Task: estimate the ML-r²SCAN result for Ce₅Mn₆Nb₁₈Ni₃Sn₃ [Amm2].
Answer: permittivity at 633 nm (ε2) 26.6

Task: estimate the ML-r²SCAN result for Pd₈As [I4/mmm].
Answer: permittivity at 633 nm (ε2) 21.7

Task: estimate the ML-r²SCAN result for Ca₂Ag₃MgGe₄ [Cmmm].
Answer: permittivity at 633 nm (ε2) 10.2

Task: estimate the ML-r²SCAN result for Sr₂Zr₃Ru₃Se₆O₈ [Cmcm].
Answer: permittivity at 633 nm (ε2) 5.0

Q: What does ML-r²SCAN give for Pd4CuSnZn2 [P4/mmm]?
A: The permittivity at 633 nm (ε2) is 9.1.

Task: estimate the ML-r²SCAN result for Y₃Zr₉AlCo₁₄ [P4/mbm].
Answer: permittivity at 633 nm (ε2) 18.5

Task: estimate the ML-r²SCAN result for Sc₆SiNi₂₁Au₇N₁₄ [P1].
Answer: permittivity at 633 nm (ε2) 13.0

Q: What does ML-r²SCAN give for Al₃Ag [Pm3̄n]?
A: The permittivity at 633 nm (ε2) is 29.5.

Q: What does ML-r²SCAN give for ThCr₂B₆ [Immm]?
A: The permittivity at 633 nm (ε2) is 19.7.

Q: What does ML-r²SCAN give for ZrFe4Cr5 [P4/mmm]?
A: The permittivity at 633 nm (ε2) is 26.4.

Q: What does ML-r²SCAN give for CaPt₃In₂ [Cmcm]?
A: The permittivity at 633 nm (ε2) is 14.9.

Q: What does ML-r²SCAN give for CoRu₃Al₄ [I4/mmm]?
A: The permittivity at 633 nm (ε2) is 9.5.

Task: estimate the ML-r²SCAN result for Zn₂InAl₂ [I4/mmm].
Answer: permittivity at 633 nm (ε2) 40.3

Q: What does ML-r²SCAN give for Hf3Cu3Ga8 [Immm]?
A: The permittivity at 633 nm (ε2) is 27.2.

Q: What does ML-r²SCAN give for Sr2RhZn [Amm2]?
A: The permittivity at 633 nm (ε2) is 13.8.

Q: What does ML-r²SCAN give for Ca₂SiGa₄Al₃ [P4̄m2]?
A: The permittivity at 633 nm (ε2) is 29.0.

Task: estimate the ML-r²SCAN result for SmRh₃ [Pm3̄m].
Answer: permittivity at 633 nm (ε2) 19.6

Task: estimate the ML-r²SCAN result for V₅Mn₄Pd [P4/mmm].
Answer: permittivity at 633 nm (ε2) 18.3

Task: estimate the ML-r²SCAN result for YRh₄Zr [P6/mmm].
Answer: permittivity at 633 nm (ε2) 29.6

Task: estimate the ML-r²SCAN result for ZrNiAl [Pnma].
Answer: permittivity at 633 nm (ε2) 20.0

Q: What does ML-r²SCAN give for LaZnMg₃ [I4̄m2]?
A: The permittivity at 633 nm (ε2) is 18.0.

Q: What does ML-r²SCAN give for Sr₂Ag₅Fe₂ [P4/mmm]?
A: The permittivity at 633 nm (ε2) is 15.4.

Q: What does ML-r²SCAN give for Zn₅Cs₆Au [Immm]?
A: The permittivity at 633 nm (ε2) is 5.4.

Q: What does ML-r2SCAN+rVV10 give for Ba2Ni4AuBi3 [P-4m2]?
A: The permittivity at 633 nm (ε2) is 13.1.

Q: What does ML-r²SCAN give for PrZnGa₃ [R3̄m]?
A: The permittivity at 633 nm (ε2) is 31.2.

Task: estimate the ML-r²SCAN result for Sc2RuPd [Pmma].
Answer: permittivity at 633 nm (ε2) 14.2

Task: estimate the ML-r²SCAN result for Ti₄CdHgMo₂ [R3̄].
Answer: permittivity at 633 nm (ε2) 25.9

Q: What does ML-r²SCAN give for Ca₂Al₄Ga₃Sn [P4̄m2]?
A: The permittivity at 633 nm (ε2) is 30.1.

Task: estimate the ML-r²SCAN result for Ba₃SrHf₄Au₄ [P6̄m2].
Answer: permittivity at 633 nm (ε2) 14.3

Q: What does ML-r²SCAN give for BaCoPdGe₂ [R3̄m]?
A: The permittivity at 633 nm (ε2) is 13.9.

Q: What does ML-r²SCAN give for LuAu₃ [Pmmn]?
A: The permittivity at 633 nm (ε2) is 14.8.

Q: What does ML-r²SCAN give for Ta₃Zn₈Re₆AgRh₁₁ [C2/m]?
A: The permittivity at 633 nm (ε2) is 31.1.